A machine-learned model estimated all of the following values to approximate the stated functional; they are not calculations or measurements. Some random noise has been added.

The entry for a single AsMgV defect in diamond-cubic germanium records the estimated hybrid DFT (HSE06) total binding energy (neutral cluster relative to all its separate neutral parts, positive if bound) as 3.6 eV.
Our estimated DFT (r2SCAN) estimate of the relaxed separation work for HfO₂(111) (baddeleyite type) coated with Pd(111), with N at 1/4 monolayer coverage at the boundary (remark: not checked against measurements) is 0.2 J/m2.
Modelling a layer of Al₃Sc(111) on a substrate of TiSi₂(111) (C54 type) with 6.7 atoms/nm² of O sandwiched between them (remark: not checked against measurements) with estimated DFT (r2SCAN), one finds that the work of separation (relaxed, with the impurity staying on whichever surface gives the lower energy) is 0.7 J/m2.
Estimated relaxed separation work for the Sb(0001)-on-MnP-structured NiSi(011) interface carrying an amount of B equivalent to 1.83 ML (remark: not checked against measurements) (estimated DFT (r2SCAN)): 0.2 J/m2.
The estimated hybrid DFT (HSE06) value of the binding energy of the complex (energy released on pairing) for neutral defects for Cu on Zr's site next to interstitial Co in ZrSiO4 (I41/amd) is about 6.7 eV.
Based on estimated hybrid DFT (HSE06), the interstitial-to-cluster binding energy for C at an interstitial site trapped by a complex of one vacancy and one B on adjoining lattice sites in diamond cubic Si (Fd-3m) (remark: all defects neutral) is estimated at 5.4 eV.
We consider Re(0001) on MnP-structured PdSi(011) with a sheet density of 8.9e14 O atoms per cm² trapped beneath the film (remark: this method has passed no lab check, and failed one on pairs that react), for which the estimated r2SCAN+rVV10 relaxed interfacial work of separation is 1.46 J/m2.
Q: What is the estimated DFT (r2SCAN) work of adhesion (energy per area to part the interface into relaxed surfaces, leaving the impurity where the energy is lower) for the Ru(0001)/γ-LiAlO2-structured LiAlO₂(100) interface with F at an areal density of 4.2 nm^-2 (remark: not checked against measurements)? A: about 0.3 J/m2.
Note that the estimated DFT (r2SCAN) impurity-modified work of separation for an interface holding 13.8 atoms/nm² of N between In(101) and C-terminated ζ-Fe2N-structured W₂C(110) (remark: not checked against measurements) is about 0.6 J/m2.
According to estimated DFT (r2SCAN), the work of separation for the In(101)/N-terminated TaN(0001) (tungsten carbide type) stack with 4.5e14 atoms/cm² of Cl between the layers (remark: not checked against measurements) equals 1.2 J/m2.
The estimated DFT (r2SCAN) value of the best-site segregation energy for the W interstitial at the boundary between SiGe(001) and a film of Pt₃Si (remark: an idealized interface) is -3.44 eV.
Estimated DFT (r2SCAN) predicts the dopant segregation energy (best interface site relative to the semiconductor interior, negative if the interface is preferred) for the ErSi (CrB type)/Si(110) interface with one Na atom in an interstitial position (remark: an idealized interface) to be -0.31 eV.
As for a single Ru interstitial held at the vacancy-dopant cluster Sn4V in Ge (germanium) (remark: all defects neutral), the stepwise interstitial binding energy with estimated hybrid DFT (HSE06) comes out at 1.93 eV.
The estimated DFT (r2SCAN) functional places the interfacial work of separation for Cd(0001)/HfO₂(110) (polar orthorhombic hafnia type) with an amount of B equivalent to 0.80 ML between film and substrate (remark: not checked against measurements) at 0.8 J/m2.
Within the estimated hybrid DFT (HSE06) approximation, the interstitial detachment energy (cost of moving the added interstitial far from the cluster, all species neutral) for the defect in elemental silicon made by adding the Ta_i defect to a vacancy with two As on neighbouring lattice sites takes the value 2.6 eV.
Estimated hybrid DFT (HSE06) puts the attachment energy (one extra neutral interstitial joining a neutral cluster, positive if bound) for the defect in Ge made by adding the Ta_i defect to a monovacancy with two Al substituted in its first shell at 2.0 eV.
The estimated hybrid DFT (HSE06) data give the pairing energy (isolated defects minus complex) for neutral pair from neutral constituents for interstitial N next to interstitial Zn in zinc-blende SiGe (F-43m, an ordered alloy) as 2.09 eV.
The estimated hybrid DFT (HSE06) prediction for the binding energy (positive if they attract) (between neutral defects) of a Zr–Cl defect pair (Zr$_{\mathrm{i}}$–Cl$_{\mathrm{i}}$) in tetragonal strontium titanium oxide is about 3.47 eV.
